| Formula | Symmetry | Method | Resistivity times mean free path along worst axis [×10⁻¹⁶ Ω m²] |
|---|---|---|---|
| Ru2Fe4Pd intermetallic | R-3m | ML-r2SCAN meta-GGA | 20.0 |
| Hf4Zr2Sc2CoAs3 | P3m1 | ML-r2SCAN meta-GGA | 44.5 |
| Ga6GeSb2 | P-62m | ML-r2SCAN meta-GGA | 16.9 |
| TmMg2Sc5Co intermetallic | C2/m | ML-r2SCAN meta-GGA | 40.7 |
| Sr2NiSb4Ga3 | P-4m2 | ML-r2SCAN meta-GGA | 133 |
| Mg2Fe4NiW | Cmme | ML-r2SCAN meta-GGA | 33.2 |
| Ni5CuSi3 | P-6 | ML-r2SCAN meta-GGA | 15.3 |
| La2YAu4Ge3 | P-4m2 | ML-r2SCAN meta-GGA | 40.8 |
| U2Cr4In2Se3S12 | P63mc | ML-r2SCAN+rVV10 | 575 |
| WIr5Ga4 intermetallic | P4/mmm | ML-r2SCAN meta-GGA | 15.4 |
| Ca6Lu2Nb3Ni17O42 | I4/mmm | ML-r2SCAN+U | 121 |
| Pd8AgZn2 intermetallic | Immm | ML-r2SCAN meta-GGA | 17.5 |
| Zr2Cu5Zn5 | Pmmm | ML-r2SCAN meta-GGA | 19.0 |
| Hf2MoAl3 | Cmcm | ML-r2SCAN meta-GGA | 22.7 |
| Cr4Pd intermetallic | I4/m | ML-r2SCAN meta-GGA | 31.4 |
| Ta8NbMo2 intermetallic | C2/m | ML-r2SCAN meta-GGA | 10.0 |
| Ac4SnAs2S | P2/m | ML-r2SCAN+rVV10 | 138 |
| Zn5Cu4Sb3Mo52 | C2/m | ML-r2SCAN meta-GGA | 29.6 |
| Y5Pd6Ge (yttrium palladium germanide) | P4mm | ML-r2SCAN meta-GGA | 26.8 |
| InSiIrPd4 | P21/c | ML-r2SCAN meta-GGA | 23.0 |
| Ba3PtZn | Pmmn | ML-r2SCAN meta-GGA | 44.7 |
| Sr3Ru2Rh | Cmmm | ML-r2SCAN meta-GGA | 48.6 |
| Mg4Be3ZnB4Ir8 | P4/mmm | ML-r2SCAN meta-GGA | 36.1 |
| Ni9AlSb2 (nickel aluminum antimonide) | P4/mmm | ML-r2SCAN meta-GGA | 40.8 |
| TaMnSi2 (tantalum manganese silicide) | P4/mmm | ML-r2SCAN meta-GGA | 20.7 |
| Ba3Ca2Au2 intermetallic | C2/m | ML-r2SCAN meta-GGA | 39.6 |
| La8Hf4Sn3Ge9 (lanthanum hafnium tin germanide) | Cm | ML-r2SCAN meta-GGA | 58 |
| ZrNiAs (zirconium nickel arsenide) | Pnma | ML-r2SCAN meta-GGA | 27.4 |
| TiPtPd2 intermetallic | P4/mmm | ML-r2SCAN meta-GGA | 39.7 |
| PdZn6Al2 | P42/mnm | ML-r2SCAN meta-GGA | 16.1 |
| Y4AgZnGa2 intermetallic | R-3m | ML-r2SCAN meta-GGA | 20.9 |
| Zr3Tl2Cu5Si | Immm | ML-r2SCAN meta-GGA | 37.1 |